{"compound": "IrMo gate electrode on amorphous SiO2", "method": "ML-r2SCAN", "remark": "a learned potential made the glass", "ideal work of separation with unrelaxed surfaces [J m⁻²]": 1.4}
{"compound": "PbSi3 gate electrode on amorphous HfO2", "method": "ML-r2SCAN", "remark": "a learned potential made the glass", "ideal work of separation with unrelaxed surfaces [J m⁻²]": 1.0}
{"compound": "Tc3Sn gate electrode on amorphous SiO2", "method": "ML-r2SCAN", "remark": "a learned potential made the glass", "ideal work of separation with unrelaxed surfaces [J m⁻²]": 0.2}
{"compound": "CoGa gate electrode on amorphous Al2O3", "method": "ML-r2SCAN", "remark": "a learned potential made the glass", "ideal work of separation with unrelaxed surfaces [J m⁻²]": 0.7}
{"compound": "crystalline ZnMo gate electrode on amorphous ZrO2, with 4.5 O/nm² at the interface", "method": "ML-r2SCAN", "remark": "a learned potential made the glass", "ideal work of separation with unrelaxed surfaces [J m⁻²]": 2.8}
{"compound": "MoRe gate electrode on amorphous ZrO2, with 2 O/nm² at the interface", "method": "ML-r2SCAN", "remark": "a learned potential made the glass", "ideal work of separation with unrelaxed surfaces [J m⁻²]": 3.2}
{"compound": "crystalline Ru3Ni gate electrode on amorphous ZrO2", "method": "ML-r2SCAN", "remark": "a learned potential made the glass", "ideal work of separation with unrelaxed surfaces [J m⁻²]": 1.6}
{"compound": "Tc3Ti gate electrode on amorphous HfO2, with 2 O/nm² at the interface", "method": "ML-r2SCAN", "remark": "a learned potential made the glass", "ideal work of separation with unrelaxed surfaces [J m⁻²]": 3.2}
{"compound": "Mn3Ta on amorphous SiO2", "method": "ML-r2SCAN", "remark": "a learned potential made the glass", "ideal work of separation with unrelaxed surfaces [J m⁻²]": 1.9}
{"compound": "Bi3Co gate electrode on amorphous Al2O3, with 7 O/nm² at the interface", "method": "ML-r2SCAN", "remark": "a learned potential made the glass", "ideal work of separation with unrelaxed surfaces [J m⁻²]": 1.8}
{"compound": "Ni3Ca on amorphous HfO2", "method": "ML-r2SCAN", "remark": "a learned potential made the glass", "ideal work of separation with unrelaxed surfaces [J m⁻²]": 2.6}
{"compound": "crystalline Mo3ScN4 gate electrode on amorphous ZrO2, with 7 O/nm² at the interface", "method": "ML-r2SCAN", "remark": "a learned potential made the glass", "ideal work of separation with unrelaxed surfaces [J m⁻²]": 3.9}
{"compound": "crystalline Zr3RuC4 gate electrode on amorphous Al2O3, with 2 O/nm² at the interface", "method": "ML-r2SCAN", "remark": "a learned potential made the glass", "ideal work of separation with unrelaxed surfaces [J m⁻²]": 3.0}
{"compound": "Pd3Ta on amorphous SiO2", "method": "ML-r2SCAN", "remark": "a learned potential made the glass", "ideal work of separation with unrelaxed surfaces [J m⁻²]": 0.5}
{"compound": "ZrMo gate electrode on amorphous ZrO2", "method": "ML-r2SCAN", "remark": "a learned potential made the glass", "ideal work of separation with unrelaxed surfaces [J m⁻²]": 3.8}
{"compound": "Sn3Y gate electrode on amorphous SiO2", "method": "ML-r2SCAN", "remark": "a learned potential made the glass", "ideal work of separation with unrelaxed surfaces [J m⁻²]": 0.3}
{"compound": "CaY on amorphous HfO2 with 7 O/nm² between them", "method": "ML-r2SCAN", "remark": "a learned potential made the glass", "ideal work of separation with unrelaxed surfaces [J m⁻²]": 3.4}
{"compound": "Ba3In gate electrode on amorphous HfO2", "method": "ML-r2SCAN", "remark": "a learned potential made the glass", "ideal work of separation with unrelaxed surfaces [J m⁻²]": 2.4}
{"compound": "crystalline Pt3Nb gate electrode on amorphous ZrO2", "method": "ML-r2SCAN", "remark": "a learned potential made the glass", "ideal work of separation with unrelaxed surfaces [J m⁻²]": 3.1}
{"compound": "CdLu gate electrode on amorphous ZrO2", "method": "ML-r2SCAN", "remark": "a learned potential made the glass", "ideal work of separation with unrelaxed surfaces [J m⁻²]": 3.6}
{"compound": "crystalline Zr3TaC4 on amorphous HfO2 with 7 O/nm² between them", "method": "ML-r2SCAN", "remark": "a learned potential made the glass", "ideal work of separation with unrelaxed surfaces [J m⁻²]": 2.4}
{"compound": "crystalline WYN2 gate electrode on amorphous ZrO2", "method": "ML-r2SCAN", "remark": "a learned potential made the glass", "ideal work of separation with unrelaxed surfaces [J m⁻²]": 2.6}
{"compound": "crystalline NiRu gate electrode on amorphous ZrO2, with 7 O/nm² at the interface", "method": "ML-r2SCAN", "remark": "a learned potential made the glass", "ideal work of separation with unrelaxed surfaces [J m⁻²]": 2.0}
{"compound": "W3N on amorphous ZrO2", "method": "ML-r2SCAN", "remark": "a learned potential made the glass", "ideal work of separation with unrelaxed surfaces [J m⁻²]": 2.7}